strontium chloride (111) (Fm-3m)/Ta5N6(0001) (P63/mcm) interface
functional: ML-r2SCAN+rVV10
remark: this method failed a lab check
work of separation W_sep: 1.0 J/m²

molybdenum ditelluride (001) (P21/m)/Y3Ge4(001) (Cmcm) interface, lattice match 2
functional: ML-r2SCAN+rVV10
remark: this method failed a lab check
work of separation W_sep: 1.0 J/m²

magnesium aluminate (111) (Fd-3m)/sodium arsenide (0001) (P63/mmc) interface
functional: ML-r2SCAN+rVV10
remark: this method failed a lab check
work of separation W_sep: 2.1 J/m²

niobium diselenide (0001) (P63/mmc)/niobium pentoxide (111) (C2/c) interface
functional: ML-r2SCAN+rVV10
remark: this method failed a lab check
work of separation W_sep: 0.4 J/m²

diplatinum silicide (100) (I4/mmm)/CuBSe2(101) (I-42d) interface
functional: ML-r2SCAN+rVV10
remark: this method failed a lab check
work of separation W_sep: 1.5 J/m²

Ca3SiO(001) (Pnma)/bismuth tetratitanate (100) (C2/c) interface
functional: ML-r2SCAN+rVV10
remark: this method failed a lab check
work of separation W_sep: 1.6 J/m²

tantalum nitride (100) (Fm-3m)/calcium monophosphide (10-10) (P-62m) interface
functional: ML-r2SCAN+rVV10
remark: this method failed a lab check
work of separation W_sep: 1.6 J/m²

silver aluminum telluride (110) (I-42d)/barium stannate (110) (Pm-3m) interface, lattice match 3
functional: ML-r2SCAN+rVV10
remark: this method failed a lab check
work of separation W_sep: 1.3 J/m²

CuAl(11-2) (C2/m)/rubidium iodate (11-20) (R3m) interface
functional: ML-r2SCAN+rVV10
remark: this method failed a lab check
work of separation W_sep: 1.7 J/m²

XeIF7(001) (I4/m)/Sm2Te2S(0001) (P-3m1) interface
functional: ML-r2SCAN+rVV10
remark: this method failed a lab check
work of separation W_sep: 0.2 J/m²

barium oxide (100) (Fm-3m)/KPrS2(10-14) (R-3m) interface
functional: ML-r2SCAN+rVV10
remark: this method failed a lab check
work of separation W_sep: 0.8 J/m²

Pn-3m SiC2N4(111) on I41/a CaWO4(001)
functional: ML-r2SCAN+rVV10
remark: this method failed a lab check
work of separation W_sep: 0.9 J/m²

V2MoO8(010) (Cmm2)/FeAl3Si2(001) (Pbcn) interface
functional: ML-r2SCAN+rVV10
remark: this method failed a lab check
work of separation W_sep: 3.6 J/m²

SrSn2As2(0001) (R-3m)/molybdenum disulfide (0001) (P63/mmc) interface
functional: ML-r2SCAN+rVV10
remark: this method failed a lab check
work of separation W_sep: 0.3 J/m²

Pm-3m NiAl(111) on I4122 CdAs2(110)
functional: ML-r2SCAN+rVV10
remark: this method failed a lab check
work of separation W_sep: 2.1 J/m²

Fm-3m Cu(110) on Pm-3m HfRu(110), fit 3
functional: ML-r2SCAN+rVV10
remark: this method failed a lab check
work of separation W_sep: 3.7 J/m²

Sb2Te(0001) (P-3m1)/gallium nitride (11-20) (P63mc) interface
functional: ML-r2SCAN+rVV10
remark: this method failed a lab check
work of separation W_sep: 0.6 J/m²

zinc selenide (100) (F-43m)/trinickel phosphide (110) (I-4) interface, lattice match 2
functional: ML-r2SCAN+rVV10
remark: this method failed a lab check
work of separation W_sep: 1.3 J/m²

I4/mmm NbPd3(001) on Fm-3m PbSe(100)
functional: ML-r2SCAN+rVV10
remark: this method failed a lab check
work of separation W_sep: 2.2 J/m²

niobium nitride (10-10) (P-6m2)/barium magnesium niobate (01-11) (P-3m1) interface
functional: ML-r2SCAN+rVV10
remark: this method failed a lab check
work of separation W_sep: 1.5 J/m²

niobium tetratelluride (100) (P4/mcc)/lanthanum aluminate (10-14) (R-3c) interface
functional: ML-r2SCAN+rVV10
remark: this method failed a lab check
work of separation W_sep: 0.4 J/m²

silver gallium sulfide (110) (I-42d)/zinc tin phosphide (110) (I-42d) interface
functional: ML-r2SCAN+rVV10
remark: this method failed a lab check
work of separation W_sep: 1.4 J/m²

platinum(111) (Fm-3m)/zinc silicate (21-31) (R-3) interface
functional: ML-r2SCAN+rVV10
remark: this method failed a lab check
work of separation W_sep: 1.4 J/m²

thallium chloride (100) (Pm-3m)/praseodymium bromide (11-20) (P63/m) interface
functional: ML-r2SCAN+rVV10
remark: this method failed a lab check
work of separation W_sep: 0.1 J/m²